ML-r²SCAN gives CrCd$_2$In$_2$AsS$_8$ (space group P2$_1$, monoclinic) a polaronic binding energy of a conduction electron of 57 meV.